Cr2FePt8 (space group C2/m) by ML-r2SCAN -> estimated band gap 0.00 eV
hafnium diboride/cadmium selenide (0001) metal-semiconductor junction by ML-r2SCAN with HSE06 band edges (remark: this method failed a lab check) -> electron barrier -0.45 eV
Cs3K3V2O2F10 (space group P3m1, trigonal) by ML-r2SCAN+U -> mean electron mass 25.6 m_e
melt-quenched amorphous Si28.4Ta5.4O58.3N7.9 by an ML model of a learned potential -> density 3.16 g/cm³
Ca2HfO4 (space group Pbam, orthorhombic) by ML-r2SCAN -> mean linear thermal expansion at 300 K 10.0 ppm/K
MnGa2AlSe6(11-1) slab (space group C2/c, monoclinic) by ML-r2SCAN -> surface energy 0.31 J/m2
BaLaAuTeSe2 (space group Cmcm, orthorhombic), As replacing Se (As_{Se}), in the growth regime where the defect forms most readily by ML-r2SCAN+rVV10 with HSE06 band edges (remark: further charges may be stable) -> formation energy with Fermi level in mid gap 1.17 eV
Mn4TePt3 (space group Cm, monoclinic) by ML-r2SCAN+rVV10 -> shear modulus 38.9 GPa
Mg2Sc5Sn2Pd8 (space group P-3m1, trigonal) by ML-r2SCAN -> estimated band gap 0.00 eV
melt-quenched amorphous Zn31.6Hf7.1In4Sn1.8O55.5 by ML-r2SCAN+rVV10 (remark: a learned potential made the glass) -> density 6.61 g/cm³
a-SiO2/a-HfO2 heterostructure with a ternary oxide interlayer of 75 cation% Nb and 25 cation% In by ML-r2SCAN (remark: a learned potential made the glass; this method failed a lab check; the HfO2 is largely crystalline) -> threshold shift -0.177 V
YMg5AlCr5Se16 (space group P-1), Sc on Cr's site by ML-r2SCAN with HSE06 band edges (remark: further charges may be stable) -> transition level above valence band (0/-1) 1.22 eV
melt-quenched amorphous Si27.6Sc6.9O65.5 by an ML model of a learned potential -> density 2.39 g/cm³
2L-Pb2As2O5 by ML-r2SCAN+rVV10 (remark: this method failed a lab check) -> work of separation 0.355 J/m²
interface of β-AlIn0.25Ga0.75O3 with β-(In0.25Ga0.75)2O3, pseudomorphic on β-Al0.25Ga1.75O3(001) by an ML model of a dielectric-dependent hybrid with spin–orbit coupling (remark: this method failed a lab check) -> electron barrier from the first layer into the second -0.90 eV
interface of β-Al0.25In0.25Ga1.5O3 with β-(Al0.75Ga0.25)2O3, pseudomorphic on β-Ga2O3(−201) by an ML model of a dielectric-dependent hybrid with spin–orbit coupling (remark: this method failed a lab check) -> electron barrier from the first layer into the second 1.08 eV
a-Lu0.6Sc0.4O1.29N0.14/monolayer tungsten disulfide by ML-r2SCAN with hybrid band edges (remark: a learned potential made the glass; this method failed a lab check) -> electron barrier 2.76 eV
monolayer MoSi2N4 supported on Ti2CCl2 by ML-r2SCAN+rVV10 with HSE06 band edges (remark: this method failed a lab check) -> electron barrier 1.36 eV
melt-quenched amorphous Si18La13.5Mg6O62.4 by ML-r2SCAN (remark: a learned potential made the glass) -> formation energy -3.27 eV/atom
DyMgGa3(101) slab (space group I-4m2, tetragonal) by ML-r2SCAN -> surface energy 0.98 J/m2
Zn2NH (space group R-3m), (10-11) surface, from the bulk band edges by ML-r2SCAN -> ionization energy 4.56 eV
Sc3Ga2CoNi6Pd2 (space group Im-3m) by ML-r2SCAN -> shear modulus 62 GPa
zirconium diphosphide (ZrP2) (space group Cmcm, orthorhombic), (021) surface by ML-PBEsol -> work function 4.97 eV
Tl2PdCr2S6 (space group C2/m), Cr and Pd on each other's sites, charge: 0 by ML-r2SCAN -> energy to exchange two nearby atoms 0.14 eV